Estimated by a model fitted to DFT

## trigonal BiPO4(10-10) covered by β-Mn-type Mo3Al2C(110)
surrogate r2SCAN+rVV10 results
remark: this method failed a lab check: work of separation
W_sep: 1.86 J m-2

## I41/amd Mo2N(001) on P63/mmc Be(10-11)
surrogate r2SCAN+rVV10 results
W_sep: 3.29 J m-2

## rutile-type IrO2(110) covered by face-centered cubic Al(100)
surrogate r2SCAN+rVV10 results
W_sep: 4 J m-2

## trirutile-type MgTa2O6(101) covered by cubic ZrMo2(111)
surrogate r2SCAN+rVV10 results
remark: this method failed a lab check: work of separation
W_sep: 2.27 J m-2

## γ-Sr2GeSe4(100) covered by rhombohedral KLaS2(0001)
surrogate r2SCAN+rVV10 results
W_sep: 0.72 J m-2

## Pt(001) coating on zircon-type ScPO4(100)
surrogate r2SCAN+rVV10 results
remark: this method failed a lab check: a work of adhesion's change between two substrates
W_sep: 0.76 J m-2

## TiO2(101) (I41/amd) covered by rhombohedral Ba2NF(0001)
surrogate r2SCAN+rVV10 results
W_sep: 1.12 J m-2

## monoclinic Li3TaO4(001) covered by cubic TiNiSn(100)
surrogate r2SCAN+rVV10 results
W_sep: 1.25 J m-2

## cubic PtSn2(110) covered by orthorhombic TiSi(001)
surrogate r2SCAN+rVV10 results
W_sep: 1.76 J m-2

## cubic AlAs(110) covered by Chevrel-phase Mo3Te4(11-20)
surrogate r2SCAN+rVV10 results
remark: this method failed a lab check: work of separation
W_sep: 0.55 J m-2

## I4/mcm Zr2Ni(110) on P21/c Co2Al9(001)
surrogate r2SCAN+rVV10 results
W_sep: 3.59 J m-2

## P63/mmc Co(10-10) on P4/mbm Hf3Ge2(110)
surrogate r2SCAN+rVV10 results
W_sep: 4.08 J m-2